At the ML-r²SCAN+rVV10 level, BaPd(010) deposited on KMgF3(100) (remark: this method failed a lab check) shows an ideal work of separation of 0.72 J/m^2.

According to ML-r²SCAN+rVV10 with HSE06 band edges, Pd(001) on K-ended KMgF3(001) (cubic perovskite structure) has an n-type barrier height of 5.69 eV.

At the ML-r²SCAN level, a BiY4O6(11-20) slab in R-3c, #167 shows an E_surf of 0.72 J/m^2.

According to ML-r²SCAN, a Zn9Au3La(100) slab in C2/m, #12 has a work function Φ of 4.05 eV.

According to an ML model of a learned potential, amorphous Si0.82Ta0.15Ti0.03O2.075 has a ρ of 2.94 g cm⁻³.

According to ML-r²SCAN+rVV10, a neutral Sr vacancy (V_{Sr}) in LaCaSr2S4 in P2/m, #10 (Sr-rich) has a formation energy E_f of 2.41 eV.

At the ML-r²SCAN level, amorphous Si79La13Al8 oxide (remark: a learned potential made the glass) shows a per-atom formation energy of -3.04 eV/atom.

At the ML-r²SCAN level, an isolated Rh impurity in bcc niobium shows a ΔH_sol (elemental solute reference) of -1.41 eV.

At the ML-r²SCAN+rVV10 with HSE06 band edges level, SrF2(110) covered by Ni(111) shows an n-type barrier height of 3.96 eV.

At the ML-r²SCAN level, amorphous Ti0.54Zr0.39Ga0.07O1.965 (remark: a learned potential made the glass) shows a static relative permittivity of 25.9.

According to ML-HSE06 + SOC, the Ga0.9375In0.0625As/Ga0.9375In0.0625Sb heterojunction on InP(001) (remark: this method failed a lab check) has a barrier height for holes going from In0.0625Ga0.9375As to In0.0625Ga0.9375Sb of -0.71 eV.

According to ML-r²SCAN, Ga2MgSiP4 in I-42m, #121 has an ε∞ (r2SCAN) of 8.6.

At the ML-r²SCAN+D4, from the Fermi surface level, copper(I) sulfide in P-3m1, #164 shows an average plasma frequency ωp of 2.82 eV.

According to ML-r²SCAN, the (100) surface of MnCoZn2 in P4/mmm has a work function Φ of 4.05 eV.

At the ML-r²SCAN with HSE06 band edges level, Al on Ge's site in Ge5Si11 in Cm (in the growth that favours it most) (remark: further charges may be stable) shows a defect formation enthalpy with the Fermi energy at midgap of 0.36 eV.

According to ML-r²SCAN+rVV10 with HSE06 band edges, monolayer α-In2Se3 (octahedral In down) on ZrSiS (remark: this method failed a lab check) has an n-type barrier height of -0.18 eV.

At the ML-r²SCAN+rVV10 level, amorphous Te72Ta28 oxynitride with 49% N (remark: a learned potential made the glass) shows a ρ of 6.24 g cm⁻³.

According to ML-r²SCAN+rVV10 with HSE06 band edges, the Ir(111)/1L-PtS2 junction (remark: this method failed a lab check) has an n-type barrier height of 1.27 eV.

According to ML-HSE06, Cr2MgO5 in Cmcm, #63 has a heat of formation of -2.20 eV/atom.

According to ML-r²SCAN, the ZrO2/Ti3Ta interface (remark: a learned potential made the glass) has a rigid work of separation of 4.53 J/m^2.

According to ML-r²SCAN+U, FeVB2O6 in P21/c, #14 (absolute temperature 300 K) has a κL (isotopically pure) of 11.5 W/(m K).

At the ML-r²SCAN level, a Pd2Ir2Ca(001) slab in I4/mmm, #139 shows an E_surf of 1.24 J/m^2.

At the ML-r²SCAN+rVV10 on a learned potential's paths level, vacancy-mediated Bi self-diffusion in LaBiTe3 in P2/m, #10 (ion charge: 3, path: the easiest) shows an E_mig of 1.37 eV.

At the ML-HSE06 level, an AgB2AsTe2(116) slab in I-4m2, #119 (from the bulk band edges) shows an ionization potential of 4.85 eV.